Estimates for ideal, clean interfaces

formula & functional & interfacial work of separation [J/m^2] \\
\hline
orthorhombic LaCrO3(001)/orthorhombic Sb2S3(100) interface & ML-r2SCAN+rVV10 & 0.57 \\
rock-salt InTe(110)/rock-salt ThSe(100) interface & ML-r2SCAN+rVV10 & 1.16 \\